Estimated by a model fitted to DFT

estimated DFT-HSE06 gives Sr on Hf's site next to interstitial Fe in HfO2 (space group Pca21) (remark: shallow levels aren't counted) a charge-state transition level (−/2−) referenced to the VBM of 4.01 eV. ML-estimated DFT-HSE06 predicts that S on O's site next to a vacancy of O in cubic Sc2O3 (space group Ia-3) (remark: shallow levels aren't counted) has a charge-state transition level (2+/+) referenced to the VBM of 3.87 eV. ML-DFT-HSE06 gives the hafnium-copper pair (Hf_Ga–Cu_i) in beta-Ga2O3 (space group C2/m) (remark: shallow levels aren't counted) a charge-state transition level (2+/0) referenced to the VBM of 3.59 eV. ML-DFT-HSE06 gives the chromium-hydrogen pair (Cr_i–H_i) in α-quartz SiO2 (remark: shallow levels aren't counted) an acceptor ionization energy (0/−) of 6.6 eV. ML-DFT-HSE06 gives the nitrogen-silicon pair (N_Se–Si_W) in 2H-WSe2 (remark: shallow levels aren't counted) an acceptor ionization energy (0/−) of 0.31 eV. surrogate DFT-HSE06 gives the cadmium-nitrogen pair (Cd_Al–N_i) in α-Al2O3 (remark: shallow levels aren't counted) a charge-state transition level (−/2−) referenced to the VBM of 4.22 eV. ML-DFT-HSE06 predicts that the carbon-sodium pair (C_i–Na_i) in baddeleyite (ZrO2) (remark: shallow levels aren't counted) has a charge-state transition level (5+/2+) referenced to the VBM of 2.65 eV. ML-predicted DFT-HSE06 predicts that Sb on Si's site next to interstitial Cu in diamond cubic Si (space group Fd-3m) (remark: shallow levels aren't counted) has a charge-state transition level (+/0) referenced to the VBM of 0.89 eV. surrogate DFT-HSE06 predicts that the beryllium-nitrogen pair (Be_Ge–N_O) in quartz-type GeO2 (remark: shallow levels aren't counted) has a charge-state transition level (2+/+) referenced to the VBM of 1.49 eV. estimated DFT-HSE06 predicts that the arsenic-copper pair (As_Si–Cu_i) in hafnon (HfSiO4) (remark: shallow levels aren't counted) has a charge-state transition level (3+/2+) referenced to the VBM of 1.65 eV. surrogate DFT-HSE06 predicts that the magnesium-phosphorus pair (Mg_In–P_Zn) in InGaZnO4 (space group P2/m) (ordered mixed crystal) (remark: shallow levels aren't counted) has a charge-state transition level (2+/0) referenced to the VBM of 2.6 eV. estimated DFT-HSE06 predicts that the copper-hydrogen pair (Cu_Ti–H_i) in rutile TiO2 (remark: shallow levels aren't counted) has a charge-state transition level (+/0) referenced to the VBM of 0.41 eV. ML-predicted DFT-HSE06 predicts that the silicon-tantalum pair (Si_Ti–Ta_Sr) in antiferrodistortive SrTiO3 (remark: shallow levels aren't counted) has a charge-state transition level (3+/2+) referenced to the VBM of 2.9 eV. surrogate DFT-HSE06 gives the vacancy-nickel pair (V_S–Ni_i) in cubic ZnS (remark: shallow levels aren't counted) an acceptor ionization energy (0/−) of 2.85 eV. surrogate DFT-HSE06 gives the iron-nitrogen pair (Fe_Al–N_i) in wurtzite AlN (space group P63mc) (remark: shallow levels aren't counted) a charge-state transition level (2−/4−) referenced to the VBM of 5.43 eV. estimated DFT-HSE06 predicts that the gallium-nitrogen pair (Ga_P–N_P) in zinc-blende InP (space group F-43m) (remark: shallow levels aren't counted) has an acceptor ionization energy (0/−) of 0.89 eV. ML-estimated DFT-HSE06 predicts that the aluminum-cobalt pair (Al_Mg–Co_i) in periclase (MgO) (remark: shallow levels aren't counted) has a charge-state transition level (3+/2+) referenced to the VBM of 2.59 eV. ML-predicted DFT-HSE06 gives the hafnium-titanium pair (Hf_Y–Ti_Y) in cubic Y2O3 (space group Ia-3) (remark: shallow levels aren't counted) an acceptor ionization energy (0/−) of 5.32 eV. estimated DFT-HSE06 gives the sodium-tellurium pair (Na_Ga–Te_N) in wurtzite GaN (space group P63mc) (remark: shallow levels aren't counted) an acceptor ionization energy (0/−) of 1.58 eV. ML-estimated DFT-HSE06 predicts that the fluorine-vacancy pair (F_Te–V_Te) in zinc-blende ZnTe (remark: shallow levels aren't counted) has a charge-state transition level (3+/+) referenced to the VBM of 0.73 eV. ML-predicted DFT-HSE06 gives the lanthanum-carbon pair (La_W–C_i) in tungstenite (WS2) (space group P63/mmc) (remark: shallow levels aren't counted) a charge-state transition level (+/0) referenced to the VBM of 0.38 eV. ML-estimated DFT-HSE06 gives the lutetium-hydrogen pair (Lu_La–H_i) in hexagonal La2O3 (space group P-3m1) (remark: shallow levels aren't counted) a charge-state transition level (+/−) referenced to the VBM of 3.42 eV. ML-DFT-HSE06 predicts that the sulfur-tin pair (S_C–Sn_C) in 4H-SiC (remark: shallow levels aren't counted) has a charge-state transition level (2+/+) referenced to the VBM of 2.57 eV. ML-estimated DFT-HSE06 gives the carbon-nickel pair (C_i–Ni_i) in C (space group Fd-3m) (remark: shallow levels aren't counted) a charge-state transition level (−/2−) referenced to the VBM of 5.19 eV.